ML estimates for possibly hypothetical materials

According to ML-r2SCAN with HSE06 band edges, the FeCo2Si/ZnO(0001) metal-semiconductor junction (remark: this method failed a lab check) has an electron barrier height of -0.01 eV.
At the ML-r2SCAN+rVV10 level, P63/mmc C(0001) on P63mc InN(10-10) (remark: this method failed a lab check) shows an interface separation energy of 0.37 J/m².
At the ML-r2SCAN+U level, a NaCrF6(101) slab (space group R-3, rhombohedral) shows a valence band maximum below the vacuum level of 8.73 eV.
At the ML-HSE06 hybrid DFT level, iron at an interstitial site (Fe_i) in BiOF (space group I41md, tetragonal) (remark: further charges may be stable) shows a (+/0) level relative to the valence band maximum of 3.04 eV.